All results below come from a machine-learned surrogate that estimates what the named method would give; none is a calculation or measurement. Some random noise has been added.

Using surrogate HSE06, we find that the stepwise interstitial binding energy for the O interstitial attached to a cluster of four Sb substituted next to a vacancy in diamond-cubic Ge (Fd-3m) (remark: all defects neutral) is 0.89 eV.
We report the surrogate HSE06 defect-defect binding energy for the nearest-neighbour pair of the Se_S substitutional defect and substitutional Sb on the S site in MoS2 monolayer (remark: all defects neutral) as -0.25 eV.
Going by surrogate HSE06, the pair binding energy (neutral defects, energy released on pairing) for a substitutional vanadium impurity at the Si site paired with a substitutional Ga impurity at the Si site in zinc-blende SiC should be 2.29 eV.
Note that the surrogate r2SCAN interfacial segregation energy for one Sb atom in place of a host Si atom located at the Si(111)/ReSi boundary (remark: an idealized interface) is about -0.7 eV.
Here the interstitial detachment energy (cost of moving the added interstitial far from the cluster, all species neutral) for the Pd interstitial bound to the Zn2V complex in diamond cubic Si (Fd-3m) is given by surrogate HSE06 as 3.1 eV.
Within surrogate r2SCAN, the interfacial segregation energy for In occupying one Si site at the interface of SiGe(001) with an overlayer of LuSi (remark: an idealized interface) comes to about -1.00 eV.
